ML estimates for materials that may not exist

Task: estimate the ML-r²SCAN result for AlF3 in Pnma.
Answer: pressure derivative of the band gap 109 meV/GPa

Q: What does ML-r²SCAN give for Ti8Fe8SiSn3Rh4 in P-6?
A: The negative of the ratio of the real to the imaginary part of the permittivity at 633 nm is 0.0.

Q: What does ML-r²SCAN give for Y2PuO6 in P42/mnm?
A: The stiffness matrix element C11 is 184 GPa.

Task: estimate the ML-r²SCANh result for BiScS3 in P21/m.
Answer: predicted minimum direct band gap 2.2 eV

Task: estimate the ML-r²SCAN+rVV10 result for the CdI2-type palladium ditelluride (0001)/chalcopyrite copper aluminum ditelluride (110) interface.
Answer: shortest interfacial contact distance 2.6 angstrom

Task: estimate the ML-r²SCAN+rVV10 result for Ag3Hg2In3Te8 in P-4.
Answer: predicted Eg^SOC 0.1 eV

Q: What does ML-HSE06 give for tetragonal BeCo2SnAs4 in I-42m, tetragonal?
A: The net magnetization is 0.00 μ_B/atom.

Q: What does ML-r²SCAN give for Zn5In4Pd2 in Cm?
A: The visible transmittance T_vis at a film thickness of 10 nm is 17 %.